ML-r2SCAN predicts that V2MnMg in P4/mmm has an elastic constant C44 of 72 GPa.

ML-r2SCAN predicts that MgAg5Ga6 in C2/m has an elastic constant C44 of 20 GPa.

ML-r2SCAN predicts that C₁₄H₁₄CuIN₂O₂ in Pc has an elastic constant C44 of 6 GPa.

ML-r2SCAN predicts that Si₆Ni₅Sc in P1̄ has an elastic constant C44 of 98 GPa.

ML-r²SCAN+U predicts that GdZnO4 in I41/amd has an elastic constant C44 of 28 GPa.

ML-r2SCAN predicts that MgRaB₂O₅ in C2 has an elastic constant C44 of 15 GPa.

ML-r2SCAN predicts that Hf2BiSi4 in Cmcm has an elastic constant C44 of 73 GPa.

ML-r2SCAN predicts that BiHf in Fm3̄m has an elastic constant C44 of 18 GPa.

ML-r2SCAN predicts that Zn₄Ba₃Rh in Pmmm has an elastic constant C44 of 15 GPa.

ML-r²SCAN+rVV10 gives RhSn₂Sc₃ in P6₃/mmc an elastic constant C44 of 38 GPa.

ML-r2SCAN predicts that La3Au4Ga2 in C2/m has an elastic constant C44 of 26 GPa.

ML-r2SCAN predicts that Ni₇CuTi₈ in I4/mmm has an elastic constant C44 of 58 GPa.